| Formula | Functional | Remark | Result |
|---|---|---|---|
| non-crystalline Sb₁₇Ge₁₃Te₇₀ | ML-r2SCAN+rVV10 | a learned potential made the glass | Young's modulus 21.1 GPa |
| Pd₃P/silicon(111) contact | ML-r2SCAN with HSE06 band edges | this method failed a lab check | electron barrier 0.59 eV |